Output of a DFT surrogate for possibly hypothetical materials (not first-principles results)

Formula & Symmetry & Theory & Bulk modulus B_0 [GPa] \\
\hline
La5Cu4P4Ni4Br2 & I4/mmm & ML-r2SCAN & 82 \\
CsSnIBr2 & P-1 & ML-r2SCAN+rVV10 & 12.5 \\
LuMn6Zn6 & P6/mmm & ML-r2SCAN & 83 \\
Hf17Te18 & P4/mmm & ML-r2SCAN & 46.5 \\